The following values are all machine-learning estimates of the named functional's results, rather than calculations or measurements. Some random noise has been added.

For reference, the ML-HSE06 E_bind (isolated defects minus complex) for neutral pair from neutral constituents for Na_i-Zr_i in zinc-blende SiGe (ordered arrangement of the alloy atoms) is 1.2 eV.
This section concerns the Mo_i defect at an interface site in the a-SiO₁.₂₂N₀.₅₂/SiGe(001) stack (remark: an idealized interface; a learned potential made the glass), whose dopant segregation energy in ML-r²SCAN is -0.8 eV.
The relaxed adhesion energy (work per area to split the interface, minimized over which surface keeps the impurity) obtained with ML-r2SCAN+rVV10 for an interface holding 10.6 hydrogen atoms per square nanometre between Fe(110) and rock salt-type NaCl(110) (remark: this method failed a lab check: a work of adhesion's change between two substrates) is 0.58 J m⁻².
When the Si–W complex (Si(O)–W(i)) in ZrHfO4 (#7, an ordered alloy) is treated with ML-HSE06, the binding energy for neutral defects (energy cost of separating the pair) is 2.1 eV.
As for Te$_\text{Ge}$–Be$_\text{Ge}$ in α-germanium, the binding energy (positive if they attract) (between neutral defects) with ML-HSE06 comes out at 2.4 eV.
For the Al–N complex (Al$_{i}$–N$_{Ge}$) in zincblende Si$_{0.5}$Ge$_{0.5}$ (an ordered alloy), the binding energy (positive if they attract) (between neutral defects) at the ML-HSE06 level of theory is 3.7 eV.
If you need the dopant segregation energy for a single fluorine interstitial at the plane of contact between C₄₉-TiSi₂ and Ge(110) (remark: an idealized interface), ML-r²SCAN gives -2.1 eV.
As for the boron interstitial in the interfacial region of a-Ta₀.₉Nb₀.₁O₂.₅/Si(001) (remark: an idealized interface; a learned potential made the glass), the interface segregation energy (referenced to the dopant inside the semiconductor, negative if the best interface site attracts it) with ML-r²SCAN comes out at -3.2 eV.
For antimony on a host lattice site at the ZrGe₂/Si(001) interface (remark: an idealized interface), the ML-r²SCAN best-site segregation energy is -0.8 eV.
The binding energy (positive if they attract) (between neutral defects) for interstitial molybdenum complexed with a vacancy on the lanthanum sublattice in hexagonal lanthana, according to ML-HSE06, is 7.1 eV.
Question: For the boron-on-Ge substitution at the buried interface of YPb₃-covered Ge(001) (remark: an idealized interface), what is the segregation energy per atom (most stable interface position minus a position inside the semiconductor) in ML-r²SCAN? Answer: -0.77 eV.
The ML-r²SCAN number for the segregation energy (minimum dopant energy over interface sites minus its energy within the semiconductor) of an interstitial iron atom where Ag (fcc) meets Ge(111) (remark: an idealized interface) is about -1.4 eV.
Result for a Hf_i-Se_O pair in B1 MgO, ML-HSE06 level, E_b (neutral pair from neutral constituents, energy released on pairing): 1.4 eV.
The ML-r²SCAN value of the bulk-to-interface segregation energy for an interface between ZrSi (FeB type) and Ge(001) containing substitutional bismuth (remark: an idealized interface) is -1.0 eV.
ML-HSE06 predicts the binding energy (positive if they attract) (between neutral defects) for interstitial Ru next to interstitial Zr in monoclinic ZrO2 (P21/c) to be about 0.22 eV.
The dopant segregation energy obtained with ML-r²SCAN for one iron atom in an interstitial position sitting between the NiSi film and the SiGe(001) surface (remark: an idealized interface) is -2.53 eV.
With the ML-r²SCAN functional, the dopant segregation energy for one hafnium atom in an interstitial position at the Er/Si(111) interface (remark: an idealized interface) works out to -1.10 eV.
